Note: every value here is a machine-learned estimate of the named method's result; none was calculated or measured. Some random noise has been added.

If ML-r2SCAN meta-GGA is used for a single H interstitial at the buried interface of La-covered Si(110) (remark: an idealized interface), the resulting energy of segregation (dopant at the optimal interface site minus dopant in the semiconductor) is -2.2 eV.
For a single C atom replacing Si located at the Si(001)/Zr5Pb3 boundary (remark: an idealized interface), the ML-r2SCAN meta-GGA segregation energy (energy change on moving the dopant from inside the semiconductor to its most stable interface site) is -0.9 eV.
Estimated segregation energy (final minus initial energy as the dopant leaves the semiconductor interior for the best interface site) for Al on the Si sublattice at an interface site in the RhSi/Si(110) stack (remark: an idealized interface) (ML-r2SCAN meta-GGA): -1.9 eV.
If you need the segregation energy (negative when the best interface site is more stable than a site inside the semiconductor) for a substitutional Mg atom at the interface between a-Ti0.8Si0.2O2 and SiGe(001) (remark: an idealized interface; a learned potential made the glass), ML-r2SCAN meta-GGA gives about -2.54 eV.
Question: For the Ca2N/Si(111) interface with Bi substituting for Si (remark: an idealized interface), what is the segregation energy (minimum dopant energy over interface sites minus its energy within the semiconductor) in ML-r2SCAN meta-GGA? Answer: about -1.76 eV.
We consider Sn on a host lattice site at the buried interface of WNi4-covered Si(111) (remark: an idealized interface), for which the ML-r2SCAN meta-GGA minimum segregation energy (interface minus semiconductor interior, at the most favourable site) is about -0.36 eV.
The ML-r2SCAN meta-GGA prediction for the interface segregation energy (lowest-energy interface site minus semiconductor bulk site) of one W atom in an interstitial position at the junction of Nb3Ge and Si(001) (remark: an idealized interface) is -2.9 eV.
ML-r2SCAN meta-GGA | Te occupying one Si site at the interface that Si(001) forms with La3In (remark: an idealized interface) | segregation energy (best interface site versus semiconductor bulk, negative values favour pile-up) | about -2.99 eV
The ML-r2SCAN meta-GGA functional places the minimum segregation energy (interface minus semiconductor interior, at the most favourable site) for substitutional N on the Si site at the interface of SiGe(001) with an overlayer of Eu (remark: an idealized interface) at about -4.8 eV.
For a single Ga atom replacing Ge at the interface of Eu on Ge(001) (remark: an idealized interface), the bulk-to-interface transfer energy (dopant energy at the best interface site minus that in the semiconductor) at the ML-r2SCAN meta-GGA level of theory is -0.53 eV.
When a single Be atom replacing Ge at the GdSi2 (ThSi2 type)/Ge(111) interface (remark: an idealized interface) is treated with ML-r2SCAN meta-GGA, the segregation energy (negative when the best interface site is more stable than a site inside the semiconductor) is about -1.0 eV.
We report the ML-r2SCAN meta-GGA interfacial segregation energy for an extra vanadium atom between lattice sites located at the Si(001)/a-Nb2O5 boundary (remark: an idealized interface; a learned potential made the glass) as -0.2 eV.
This section concerns a single Mn interstitial at the interface between Ti3Cu4 and SiGe(001) (remark: an idealized interface), whose bulk-to-interface segregation energy in ML-r2SCAN meta-GGA is about -2.7 eV.
The predicted best-site segregation energy for the C interstitial in the interfacial region of Zr3Cu4Si2/Si(110) (remark: an idealized interface), using ML-r2SCAN meta-GGA, is -2.32 eV.
